CoSn2/InGaP2(110) Schottky contact / ML-r2SCAN / interface energy: 0.65 J/m^2
Yb/AlN(0001) Schottky contact / ML-r2SCAN / interface energy: 1.25 J/m^2
Er3Si5/InAlP2(001) Schottky contact / ML-r2SCAN / interface energy: -0.19 J/m^2
LaRh3 on diamond(001) / ML-r2SCAN / interface energy: 3.82 J/m^2
Ni2Si/AlGaN2(0001) Schottky contact / ML-r2SCAN / interface energy: 1.99 J/m^2
YPb2/ZnTe(001) Schottky contact / ML-r2SCAN / interface energy: -0.44 J/m^2
RuB2/CdTe(110) Schottky contact / ML-r2SCAN / interface energy: 1.52 J/m^2
NiSb2/AlGaN2(10-10) Schottky contact / ML-r2SCAN / interface energy: 1.96 J/m^2
Ni3Ge/β-Ga2O3(001) Schottky contact / ML-r2SCAN / interface energy: 1.80 J/m^2
MoNi3/diamond(110) Schottky contact / ML-r2SCAN / interface energy: 3.81 J/m^2
MoPt2Si3/AlGaN2(10-10) Schottky contact / ML-r2SCAN / interface energy: 1.27 J/m^2
RhSi on AlAs(110) / ML-r2SCAN / interface energy: 1.27 J/m^2
VP/Ge(110) Schottky contact / ML-r2SCAN / interface energy: 1.54 J/m^2
Mg3La/AlGaN2(10-10) Schottky contact / ML-r2SCAN / interface energy: -0.15 J/m^2
Sn/c-BN(001) Schottky contact / ML-r2SCAN / interface energy: 4.62 J/m^2
Ti3AlC2/BP(110) Schottky contact / ML-r2SCAN / interface energy: -0.64 J/m^2
Hf2Si/AlAs(001) Schottky contact / ML-r2SCAN / interface energy: 0.84 J/m^2
Er5Si3/GaN(10-10) Schottky contact / ML-r2SCAN / interface energy: -0.07 J/m^2
NiP3/4H-SiC(000-1) Schottky contact / ML-r2SCAN / interface energy: 1.53 J/m^2
FeSn/SiGe(110) Schottky contact / ML-r2SCAN / interface energy: 1.40 J/m^2
AuGa2/InGaAs2(110) Schottky contact / ML-r2SCAN / interface energy: 0.62 J/m^2
ZrZn2/InAlP2(110) Schottky contact / ML-r2SCAN / interface energy: 0.12 J/m^2
ScNi2/AlGaSb2(001) Schottky contact / ML-r2SCAN / interface energy: 0.36 J/m^2
ZrNi2Si2/Si(001) Schottky contact / ML-r2SCAN / interface energy: 1.27 J/m^2
IrSi/CdS(0001) Schottky contact / ML-r2SCAN / interface energy: 1.48 J/m^2
Nb3Ga2/6H-SiC(0001) Schottky contact / ML-r2SCAN / interface energy: 2.23 J/m^2
ZrAg on BAs(110) / ML-r2SCAN / interface energy: -0.29 J/m^2
Gd3Si5/β-Ga2O3(100) Schottky contact / ML-r2SCAN / interface energy: -2.90 J/m^2
LaSn3/InGaP2(001) Schottky contact / ML-r2SCAN / interface energy: -0.04 J/m^2
PdH/AlGaN2(0001) Schottky contact / ML-r2SCAN / interface energy: 0.24 J/m^2
NbAu2/Si(001) Schottky contact, with interfacial S / ML-r2SCAN / interface energy: 0.84 J/m^2
Zr3Ir on CdTe(110) / ML-r2SCAN / interface energy: 0.09 J/m^2